Approximate values: calculated results with some random noise added.

What does approximate HSE06 give for the binding energy Eb for Al_Si (q = -1) + N_Si (q = 0) ⇌ (Al_Si-N_Si) (q = -1) (> 0 is attractive) of Al on Si's site next to N on Si's site in diamond cubic Si (Fd-3m)? 1.08 eV.
For Bi on Si's site next to a vacancy of Si in diamond cubic Si (Fd-3m) (remark: the host may rearrange around v_Si(-2)), the binding energy Eb for n-type limit, EF = Ec (> 0 is attractive) at the approximate HSE06 level of theory is 1.8 eV.
According to approximate PBE0, the binding energy Eb for Al_La (q = 0) + Hᵢ (q = +1) ⇌ (Al_La-Hᵢ) (q = +1) (> 0 is attractive) for Al on the La site next to the H interstitial in A-type lanthana equals about 0.7 eV.
Within approximate HSE06, the binding energy Eb for W_Hf (q = -1) + V_O (q = -2) ⇌ (W_Hf-V_O) (q = -3) (> 0 is attractive) for W on Hf's site next to a vacancy of O in monoclinic HfO2 (P21/c) (remark: some electrons of W_Hf–v_O(-3) may be the host's own) comes to 2.18 eV.
If you need the binding energy Eb for Cl_O (q = +3) + Oᵢ (q = +2) ⇌ (Cl_O-Oᵢ) (q = +5) (> 0 is attractive) for Cl on the O site next to the O self-interstitial in m-zirconium dioxide (remark: Cl_O–O_i(+5) has rearranged away from the named sites; the host may rearrange around Cl_O–O_i(+5); Cl_O–O_i(+5) may not be converged; the host may rearrange around Cl_O(+3)), approximate PBE0 gives about -0.13 eV.
Property: binding energy Eb for n-type limit, EF = Ec (> 0 is attractive); system: C on the O site next to the Li interstitial in monoclinic hafnia (remark: some electrons of Li_i(-1) may be the host's own); approximate HSE06 value: about 0.10 eV.
This section concerns Ga on the Al site next to Mg on the Al site in corundum (aluminum oxide), whose binding energy Eb for Ga_Al (q = 0) + Mg_Al (q = -1) ⇌ (Ga_Al-Mg_Al) (q = -1) (> 0 is attractive) in approximate r²SCAN is -0.09 eV.
